Estimated by a model fitted to DFT

When Cd substituting Si and migrating via a Si vacancy in the 0 charge state in SiC (3C) is calculated with surrogate HSE06, the migration energy is 5.33 eV.